| formula | theory | interface energy [J/m²] |
|---|---|---|
| NiSi₂ in contact with ZnO (0001̄) | ML-r2SCAN | -1.37 |
| Ti₂AlN in contact with GaN (101̄0) | ML-r2SCAN | -1.51 |
| Mg₅Ga₂ in contact with Si (100), with segregated Pt | ML-r2SCAN | 0.25 |
| VB2 on Si(001), with segregated S | ML-r2SCAN | 1.55 |
| Nb₃Os in contact with GaP (100) | ML-r2SCAN | 0.53 |
| Zr₂Si in contact with Ga₂AsP (001) | ML-r2SCAN | 0.09 |
| HfB2 on ZnO(0001) | ML-r2SCAN | -2.91 |
| Ta₂AlC in contact with β-Ga₂O₃ (010) | ML-r2SCAN | -0.34 |
| ErAs in contact with Ga₂AsP (110) | ML-r2SCAN | 0.84 |
| HfPd₃ in contact with InGaAs₂ (001) | ML-r2SCAN | 1.12 |
| Zr5Si3 on α-Ga2O3(0001) | ML-r2SCAN | -3.47 |
| TaS₂ in contact with 4H-SiC (0001̄) | ML-r2SCAN | 1.48 |
| Lu in contact with GaN (0001̄) | ML-r2SCAN | -3.98 |
| VSi₂ in contact with AlGaN₂ (101̄0) | ML-r2SCAN | 2.07 |
| Pt₂Sn₃ in contact with CdZnTe₂ (001) | ML-r2SCAN | 0.69 |
| Gd₃Si₅ in contact with Ge (100) | ML-r2SCAN | 0.09 |